{"compound": "orthorhombic FeYCa2O5", "space_group": "No. 36", "method": "ML-r2SCAN+U", "C33 [GPa]": 142}
{"compound": "orthorhombic MoTl2F5", "space_group": "No. 62", "method": "ML-r2SCAN+U", "C33 [GPa]": 47}
{"compound": "rhombohedral MoCu3Ta6Sr3", "space_group": "No. 166", "method": "ML-r2SCAN", "C33 [GPa]": 104}
{"compound": "orthorhombic SnNd2S5", "space_group": "No. 55", "method": "ML-r2SCAN", "C33 [GPa]": 151}
{"compound": "trigonal Sn3La9C2", "space_group": "No. 164", "method": "ML-r2SCAN", "C33 [GPa]": 89}
{"compound": "monoclinic In5V2Y3La3O24", "space_group": "No. 8", "method": "ML-r2SCAN+U", "C33 [GPa]": 184}
{"compound": "RuPdGaAl", "space_group": "Pmmm", "method": "ML-r2SCAN", "C33 [GPa]": 320}
{"compound": "rhombohedral GaAgSiO4", "space_group": "No. 148", "method": "ML-r2SCAN", "C33 [GPa]": 114}